Formula  Functional  Work of adhesion W_adh for rigid separation [J m-2]
monolayer PtSe2 on ZrSiS  ML-r2SCAN+rVV10  0.30
1L-WS₂/NiSi₂(111) interface  ML-r2SCAN+rVV10  0.35
1L-GaS/Al(100) interface  ML-r2SCAN+rVV10  0.27
monolayer GaSe on Ir(111)  ML-r2SCAN+rVV10  0.88